| crystal | space group | method | mean linear thermal expansion coefficient at 300 K from r2SCAN [×10⁻⁶ K⁻¹] |
|---|---|---|---|
| Au7Bi40Zn3Sr3Ba8 | I-42m | ML-r2SCAN, quasi-harmonic to first order | 17.0 |